These calculated values have been blurred a little, so none is exact.

Approximate r²SCAN (VASP, on a learned potential's structure, coarse mesh) segregation energy per defect for the Ru (112̄3) grain boundary with O at interstitial site 1: -2.3 eV.
The predicted hole barrier from the first layer into the second for the GaAsP (P fraction 0.625)/In₀.₂₅Al₀.₇₅P₀.₈₁₂₅Sb₀.₁₈₇₅ heterojunction, strained to GaAs (001), using approximate HSE06 with spin–orbit coupling, is about 0.2 eV.
We consider the (Y_Al–Ti_Al) defect complex in sapphire (Al₂O₃), for which the approximate PBE0 transition level above valence band (0/-1) is about 6.23 eV.
For Al₀.₂₅Ga₀.₇₅As on GaAs(001) with Cl incorporated interstitially at the interface (1.56 × 10¹⁴ atoms per square centimeter), the approximate hybrid DFT (HSE06) shift of the band offsets (Al0.25Ga0.75As less GaAs) is 0.05 eV.
The approximate DFT (r2SCAN) segregation energy (from the interior of Al0.25Ga0.75As) for the Mg-on-Al or Mg-on-Ga substitutional defect at the interface of Al₀.₂₅Ga₀.₇₅As on (001) GaAs (1.56 × 10¹⁴ atoms per square centimeter) is about 0.0 eV.
Note that the approximate DFT (r2SCAN) migration barrier (within the (0 0 1) plane) for vacancy-assisted diffusion of substitutional Se on Si sites in 4H-SiC (P6₃mc, charge state -2) is about 5.2 eV.
For reference, the approximate hybrid DFT (HSE06) binding energy (positive if they attract) (between neutral defects) for the (N_O–C_O) defect complex in alpha-Al₂O₃ (R3̄c) is 1.8 eV.
